PbAs in Pm$\bar{3}$m by ML-r2SCAN+rVV10 -> plasma frequency ω$_{p}$ 8.3 eV
VScPd$_{4}$Zn$_{2}$ in P4/mmm by ML-r2SCAN -> plasma frequency ω$_{p}$ 2.9 eV
Ni$_{4}$Sn$_{3}$Te$_{4}$Rh$_{8}$ in I$\bar{4}$ by ML-r2SCAN -> plasma frequency ω$_{p}$ 2.2 eV
La$_{3}$Sc$_{2}$Mg$_{3}$ in Immm by ML-r2SCAN -> plasma frequency ω$_{p}$ 2.3 eV
Y5LuCuPt3 in P-4m2 by ML-r2SCAN, from the Fermi surface -> directionally averaged Drude plasma energy 3.6 eV
Fe$_{2}$Pt$_{8}$Te in C2/m by ML-r2SCAN -> plasma frequency ω$_{p}$ 3.1 eV
ScOs$_{2}$B in Cmcm by ML-r2SCAN -> plasma frequency ω$_{p}$ 4.0 eV
La$_{2}$Pd$_{3}$Al$_{5}$ in Ibam by ML-r2SCAN -> plasma frequency ω$_{p}$ 2.8 eV
MgSi$_{14}$Ga in P4/mmm by ML-r2SCAN -> plasma frequency ω$_{p}$ 2.9 eV
Ba$_{4}$Au$_{3}$F in Cmmm by ML-r2SCAN -> plasma frequency ω$_{p}$ 2.8 eV
Sr$_{2}$Cd$_{3}$Ga in Fmmm by ML-r2SCAN -> plasma frequency ω$_{p}$ 3.9 eV
Mn$_{6}$Ni$_{6}$TeSe$_{9}$ in P2/m by ML-r2SCAN -> plasma frequency ω$_{p}$ 1.6 eV
Hf$_{2}$FeCo$_{2}$IrSc$_{2}$ in C2 by ML-r2SCAN -> plasma frequency ω$_{p}$ 3.8 eV
Co$_{7}$Ir$_{3}$ in Amm2 by ML-r2SCAN -> plasma frequency ω$_{p}$ 4.8 eV
Ti$_{3}$CuN in Cmcm by ML-r2SCAN -> plasma frequency ω$_{p}$ 3.0 eV
BaMg$_{3}$In$_{3}$CuPdPt in P$\bar{6}$m2 by ML-r2SCAN -> plasma frequency ω$_{p}$ 4.8 eV
Ba3HgTl in Cmcm by ML-r2SCAN+rVV10, from the Fermi surface -> directionally averaged Drude plasma energy 2.6 eV
BaAl5 in P6/mmm by ML-r2SCAN -> plasma frequency ω$_{p}$ 5.8 eV
AsHgSn in P$\bar{1}$ by ML-r2SCAN+rVV10 -> plasma frequency ω$_{p}$ 4.2 eV
Ca$_{3}$AgGa$_{2}$ in P4/mmm by ML-r2SCAN -> plasma frequency ω$_{p}$ 5.6 eV
Ca$_{2}$MgCo in Cmcm by ML-r2SCAN -> plasma frequency ω$_{p}$ 2.5 eV
Ba$_{2}$ZnCu$_{3}$Sn$_{4}$ in P$\bar{4}$m2 by ML-r2SCAN -> plasma frequency ω$_{p}$ 4.6 eV
Sr$_{2}$Rh$_{3}$As$_{4}$ in P4mm by ML-r2SCAN -> plasma frequency ω$_{p}$ 3.2 eV
YTi2PdPt in F-43m by ML-r2SCAN -> plasma frequency ω$_{p}$ 2.7 eV
Ca$_{2}$Ta$_{10}$Al$_{12}$Ni in I$\bar{4}$ by ML-r2SCAN -> plasma frequency ω$_{p}$ 1.9 eV
CrMo in P4/mmm by ML-r2SCAN -> plasma frequency ω$_{p}$ 5.9 eV
Cr$_{3}$Ni$_{12}$Ga in Pna2$_{1}$ by ML-r2SCAN -> plasma frequency ω$_{p}$ 2.3 eV
V5CrFe4NiMo5 in P63/mmc by ML-r2SCAN -> plasma frequency ω$_{p}$ 2.3 eV
Sr$_{2}$Ir$_{2}$AlSn$_{3}$ in I4/mcm by ML-r2SCAN -> plasma frequency ω$_{p}$ 3.2 eV
Ca$_{8}$MgAu$_{2}$ in C2/m by ML-r2SCAN -> plasma frequency ω$_{p}$ 2.7 eV
MgZr$_{2}$V in Immm by ML-r2SCAN -> plasma frequency ω$_{p}$ 2.7 eV
Ag$_{2}$HgS$_{3}$ in P$\bar{1}$ by ML-r2SCAN -> plasma frequency ω$_{p}$ 2.6 eV